Rough figures, taken from calculations and perturbed at random.

For monolayer MoSe2 on PdTe2, the approximate r2SCAN+rVV10 Wad (unrelaxed) is 0.70 J/m2.
We consider a complex of Si replacing Hf and N replacing O in ferroelectric orthorhombic HfO2, for which the approximate PBE0 (3+/+) level relative to the valence band maximum is about 2.90 eV.
Going by approximate DFT-HSE06, the migration barrier for 3D percolation for Ti(i) diffusion in zinc-blende ZnS (charge state +1, unpaired electrons: 3) (remark: If the spin changes on the way, to 1 unpaired electrons, the barrier in r2SCAN could be as low as 1.22 eV; If the spin changes on the way, to 1 unpaired electrons, the barrier in HSE06 could be as low as 1.34 eV) should be about 1.54 eV.
Question: For scandium on a zinc selenide (110) substrate (remark: this method failed a lab check: a barrier's change between two contacts on one III–V crystal; this method failed a lab check: a barrier's change between two nitrides or other such compounds on Si or Ge), what is the hole injection barrier in approximate r2SCAN with HSE06 band edges? Answer: about 1.8 eV.
Using approximate DFT-HSE06, we find that the binding energy of the complex for Fermi level at the conduction band minimum (> 0 is attractive) for a complex of the F interstitial and N replacing O in monoclinic ZrO2 (P21/c) (remark: N_O–F_i can rearrange into a lower defect; F_i can rearrange into a lower defect) is about -0.3 eV.
Estimated free energy of solute segregation to grain boundaries for Ir in the Ag matrix (T = 550 K) (approximate DFT-r2SCAN): about -0.3 eV.
Note that the approximate DFT-r2SCAN Qd for diffusion of the Si(Pt)-V(Pt) complex in fcc Pt (remark: The final single points moved r2SCAN's barrier by -0.10 eV, so it depends on the k-points, or on which electronic state a run finds) is about 0.65 eV.
The approximate DFT-HSE06 functional places the metastable (6+/5+) level's depth below the conduction band minimum for C on O's site next to a vacancy of O in β-Ga2O3 (C2/m) (remark: C_O–v_O(+6) may not be converged; the host may rearrange around C_O–v_O(+6)) at about 2.74 eV.
When a Sr0.5Ba0.5TiO3/Ca0.5Sr0.5SnO3 heterostructure on Ba0.5Sr0.5TiO3(001) (remark: this method failed a lab check: barrier for electrons) is treated with approximate dielectric-dependent hybrid + SOC, the conduction band offset Ec(Sr0.5Ca0.5SnO3) − Ec(Ba0.5Sr0.5TiO3) is about 0.4 eV.
For In0.25Ga0.75As on (001) GaAs with Bi substitution for As at the interface (0.78×10¹⁴/cm²), approximate DFT-r2SCAN gives the E_seg (relative to bulk GaAs) as about 0.03 eV.
The metastable (+/0) level's depth below the conduction band minimum that approximate DFT-HSE06 assigns to a complex of antisite Si on the N sublattice and Ge replacing Si in beta-Si3N4 (P63/m) (remark: Ge_Si–Si_N(+1) can rearrange into a lower defect; the host may rearrange around Ge_Si–Si_N(+1); Ge_Si–Si_N(0) can rearrange into a lower defect; Ge_Si–Si_N can rearrange into a lower defect) is 2.83 eV.
Using approximate DFT-HSE06, we find that the binding energy of the complex for neutral defects (> 0 is attractive) for a complex of Si replacing Hf and La replacing Zr in ordered Hf0.5Zr0.5O2 (Pc, long-range-ordered alloy) is about 1.1 eV.
Modelling selenium incorporated on the silicon site surrounded by 1 Ni, 2 Ge and 2 Si (plane 2, site 4) in sample 4 of Si0.5Ge0.5 contacted with amorphous Ni0.50(Si,Ge)0.50 with approximate r2SCAN (VASP, relaxed), one finds that the change in electron barrier height (ΔΦB,n) is about -0.46 eV.
When a complex of Ti replacing Zr and La replacing Zr in baddeleyite (ZrO2) is treated with approximate DFT-HSE06, the binding energy of the complex for neutral defects (> 0 is attractive) is 0.02 eV.
For a bilayer with mercuric iodide on top of gallium selenide, the approximate r2SCAN+rVV10 with HSE06 band edges conduction band offset Ec(HgI2) − Ec(GaSe) is -1.17 eV.
Approximate DFT-HSE06 puts the (2+/+) level relative to the valence band maximum for a complex of the Li interstitial and Sr replacing Hf in monoclinic HfO2 (remark: the host may rearrange around Sr_Hf–Li_i(+2); a lower state of Sr_Hf–Li_i(+2) may be missing; the host may rearrange around Sr_Hf–Li_i(+1)) at about 0.0 eV.
